Estimates for ideal, clean interfaces

tetragonal TiAlN₂(001) [rock salt (100)] on top of C15 PrMg₂(100) was studied in ML-r²SCAN+rVV10, where its work of separation equals 1.69 J/m². Within ML-r²SCAN+rVV10, orthorhombic Ag₃Sn(100) on top of cubic LaZn(110) is found to have a work of separation of 1.93 J/m². Cmcm ScGe2(021) on Pm-3m VRh3(110) was studied in ML-r²SCAN+rVV10, where its work of separation equals 4.44 J/m². Cu3Au(111) on ZrN(001) (rock salt structure) was studied in ML-r²SCAN+rVV10 (remark: this method has passed no lab check, and failed one on pairs that react), where its work of separation equals 2.3 J/m². Within ML-r²SCAN+rVV10, tetragonal CuAu(001) on top of cubic NbRuSb(100) (remark: this method failed a lab check: work of separation) is found to have a work of separation of 2.93 J/m². cubic Laves phase HfMo₂(100) on top of α-Ta(110) was studied in ML-r²SCAN+rVV10, where its work of separation equals 4.53 J/m². orthorhombic ScSi(001) on top of hexagonal AlN(112̄0) was studied in ML-r²SCAN+rVV10 (remark: this method failed a lab check: work of separation), where its work of separation equals 2.13 J/m². Within ML-r²SCAN+rVV10, Pnma MoGe2(101) on P21/m TaS3(10-2) is found to have a work of separation of 1.29 J/m². Within ML-r²SCAN+rVV10, P6/mmm TaB2(10-11) on Cmcm TiSi2(021) is found to have a work of separation of 2.45 J/m². B2 HoMg(100) on top of α-Al(110) was studied in ML-r²SCAN+rVV10, where its work of separation equals 2.5 J/m². tetragonal SrWO₄(001) on top of cubic SrTiO₃(110) was studied in ML-r²SCAN+rVV10, where its work of separation equals 0.76 J/m². Within ML-r²SCAN+rVV10, cubic La(100) on top of orthorhombic TiGe₂(001) is found to have a work of separation of 2.55 J/m². Within ML-r²SCAN+rVV10, cubic ScPt₃(110) on top of mullite-type Bi₂Al₄O₉(010) (remark: this method failed a lab check: work of separation) is found to have a work of separation of 1.4 J/m². cubic ZrN(100) on top of hexagonal Zn(0001) was studied in ML-r²SCAN+rVV10, where its work of separation equals 1.67 J/m². Within ML-r²SCAN+rVV10, tetragonal Cu₂S(100) on top of tetragonal CuInS₂(110) is found to have a work of separation of 0.66 J/m². tetragonal ZnF₂(100) on top of cubic CdTe(111)A was studied in ML-r²SCAN+rVV10, where its work of separation equals 0.45 J/m². orthorhombic FeB(001) on top of α-Al(110) was studied in ML-r²SCAN+rVV10, where its work of separation equals 3.03 J/m². tetragonal Pb₂ZrTiO₆(110) [perovskite (100)] on top of cubic Mg₃NF₃(100) was studied in ML-r²SCAN+rVV10, where its work of separation equals 2.82 J/m². Within ML-r²SCAN+rVV10, tetragonal Mo₃B₂(100) on top of orthorhombic CuTe(001) is found to have a work of separation of 2.09 J/m². Within ML-r²SCAN+rVV10, rhombohedral Pt₃Te₄(0001) on top of monazite-type LaVO₄(010) (remark: this method failed a lab check: work of separation) is found to have a work of separation of 0.3 J/m². hexagonal PdTe(0001) on top of tetragonal MgF₂(110) was studied in ML-r²SCAN+rVV10 (remark: this method failed a lab check: work of separation), where its work of separation equals 0.24 J/m². Within ML-r²SCAN+rVV10, Sr(111) on ScB2(10−11) (aluminium diboride structure) (remark: this method has passed no lab check, and failed one on pairs that react) is found to have a work of separation of 1.56 J/m². Within ML-r²SCAN+rVV10, P6/mmm SrAg5(0001) on R-3c InF3(0001) (remark: this method failed a lab check: work of separation) is found to have a work of separation of 1.62 J/m². Within ML-r²SCAN+rVV10, tetragonal FePt(101) on top of monoclinic Hf₂Te(100) is found to have a work of separation of 2.67 J/m². Within ML-r²SCAN+rVV10, P42/mnm TaO2(101) on P3121 AlPO4(0001) (remark: this method failed a lab check: work of separation) is found to have a work of separation of 2.04 J/m². Pmmn Ag3Sn(100) on Pm-3m YZn(110) was studied in ML-r²SCAN+rVV10, where its work of separation equals 2.11 J/m². orthorhombic BiTi₈O₇(010) on top of bcc K(100) was studied in ML-r²SCAN+rVV10, where its work of separation equals 0.94 J/m². D88 Ti₅Si₃(101̄0) on top of cubic PtAl(100) was studied in ML-r²SCAN+rVV10, where its work of separation equals 3.61 J/m². face-centered cubic Ag(111) on top of orthorhombic Cu₂SnTe₃(101) was studied in ML-r²SCAN+rVV10, where its work of separation equals 1.11 J/m². Within ML-r²SCAN+rVV10, a film of Al(001) on Si-ended 312 MAX-type Ti₃SiC₂(0001) (remark: this method has passed no lab check, and failed one on pairs that react) is found to have a work of separation of 2.26 J/m². Within ML-r²SCAN+rVV10, Pu2C3-type Y₂C₃(100) on top of cubic CdS(100) (remark: this method failed a lab check: work of separation) is found to have a work of separation of 2.21 J/m². cubic InSb(100) on top of cubic SiC₂N₄(100) was studied in ML-r²SCAN+rVV10, where its work of separation equals 1.5 J/m².